Machine-learning estimates, not calculations

| compound | space group | case | theory | remark | result |
|---|---|---|---|---|---|
| alpha-quartz SiO2 | P3_221 | As_Si-Hf_Si | ML-predicted DFT-HSE06 | - | E_bind (> 0 is attractive) for neutral defects 0.35 eV |
| ZnTe | F-43m | Mn migration by the interstitial mechanism, zinc-blende, charge +2 | ML-estimated DFT-HSE06 | - | migration barrier 0.71 eV |
| 4H-SiC | P6_3mc | Mg_C-P_C | ML-predicted DFT-HSE06 | - | E_bind (> 0 is attractive) for (Mg_C-P_C) (q = -1) from Mg_C (q = -2) + P_C (q = +1) 0.7 eV |
| ZrHfO4 | Pc | F_O-Na_i, alloy in an ordered configuration | ML-estimated DFT-HSE06 | - | E_bind (> 0 is attractive) for (F_O-Na_i) (q = +2) from F_O (q = +1) + Na_i (q = +1) -0.12 eV |
| Si | - | B_Si-Ga_Si | ML-estimated DFT-HSE06 | shallow levels aren't counted | acceptor ionization energy (-/0) 0.21 eV |
| monoclinic HfO2 | P21/c | I on O's site next to Mo on Hf's site | estimated DFT-HSE06 | - | E_bind (> 0 is attractive) for (I_O-Mo_Hf) (q = +3) from I_O (q = +1) + Mo_Hf (q = +2) -0.12 eV |
| Ge | - | F_i-Ni_i | ML-DFT-HSE06 | shallow levels aren't counted | (-/+) level relative to the valence band maximum 0.11 eV |
| rutile GeO2 | - | Ba_Ge-v_O | ML-DFT-HSE06 | - | E_bind (> 0 is attractive) for (Ba_Ge-v_O) (q = +2) from Ba_Ge (q = 0) + v_O (q = +2) 2.2 eV |